BaCu₂O₂ in I4₁/amd
functional: ML-r2SCAN
αV/3 at room temperature: 10.6 ppm/°C

Mn₂Si in P6₃/mmc
functional: ML-r2SCAN
αV/3 at room temperature: 14.0 ppm/°C

In₃ScP₄ in I2₁2₁2₁
functional: ML-r2SCAN
αV/3 at room temperature: 4.1 ppm/°C

Ca₂Pd₄Si₃ in Cmce
functional: ML-r2SCAN
αV/3 at room temperature: 14.2 ppm/°C

CuGaON in Pmc21
functional: ML-r2SCAN
αV/3 at room temperature: 5.1 ppm/°C

AlFePd₂ in Pmn2₁
functional: ML-r²SCAN, quasi-harmonic to first order
r²SCAN orientation-averaged coefficient of linear thermal expansion at room temperature: 12.6 ppm/°C

Mn₆ZnB₆ in Cmmm
functional: ML-r²SCAN, quasi-harmonic to first order
r²SCAN orientation-averaged coefficient of linear thermal expansion at room temperature: 9.9 ppm/°C

VMn2Co3B3 in Pmma
functional: ML-r²SCAN, quasi-harmonic to first order
r²SCAN orientation-averaged coefficient of linear thermal expansion at room temperature: 8.2 ppm/°C

full-Heusler Ru₂MnGe
functional: ML-r2SCAN
αV/3 at room temperature: 8.4 ppm/°C

RaScO3 in Pm-3m
functional: ML-r²SCAN, quasi-harmonic to first order
r²SCAN orientation-averaged coefficient of linear thermal expansion at room temperature: 12.6 ppm/°C

CaDyLaSe₄ in P2/m
functional: ML-r²SCAN, quasi-harmonic to first order
r²SCAN orientation-averaged coefficient of linear thermal expansion at room temperature: 11.5 ppm/°C

Hf₃Rh₂Si₃ in Cmcm
functional: ML-r²SCAN, quasi-harmonic to first order
r²SCAN orientation-averaged coefficient of linear thermal expansion at room temperature: 7.8 ppm/°C

Y₃Mg₇BiO₁₃ in Cm
functional: ML-r²SCAN, quasi-harmonic to first order
r²SCAN orientation-averaged coefficient of linear thermal expansion at room temperature: 8.9 ppm/°C

Ni₂AgAs in Pm3̄n
functional: ML-r²SCAN, quasi-harmonic to first order
r²SCAN orientation-averaged coefficient of linear thermal expansion at room temperature: 17.9 ppm/°C

ZrNbSi in P6̄2m
functional: ML-r²SCAN, quasi-harmonic to first order
r²SCAN orientation-averaged coefficient of linear thermal expansion at room temperature: 6.7 ppm/°C

K₁₁Bi₅O₁₂ in P1
functional: ML-r2SCAN
αV/3 at room temperature: 19.8 ppm/°C

ZrTiN in Pmmn
functional: ML-r²SCAN, quasi-harmonic to first order
r²SCAN orientation-averaged coefficient of linear thermal expansion at room temperature: 6.4 ppm/°C

Ti3BN2 in Cmcm
functional: ML-r²SCAN, quasi-harmonic to first order
r²SCAN orientation-averaged coefficient of linear thermal expansion at room temperature: 6.6 ppm/°C

YZrZn in Cmcm
functional: ML-r2SCAN
αV/3 at room temperature: 10.7 ppm/°C

Be6Al3In3N10 in P-1
functional: ML-r2SCAN
αV/3 at room temperature: 5.7 ppm/°C

ordered Al₀.₅Ga₀.₅Sb in P1̄
functional: ML-r²SCAN+rVV10
αV/3 at room temperature: 5.5 ppm/°C

MgSc₆Ga₄Se₆O₁₀ in P1̄
functional: ML-r²SCAN, quasi-harmonic to first order
r²SCAN orientation-averaged coefficient of linear thermal expansion at room temperature: 7.9 ppm/°C

BaLa₂CdO₅ in I4/mcm
functional: ML-r²SCAN, quasi-harmonic to first order
r²SCAN orientation-averaged coefficient of linear thermal expansion at room temperature: 13.9 ppm/°C

InSiPS in R3m
functional: ML-r2SCAN
αV/3 at room temperature: 7.7 ppm/°C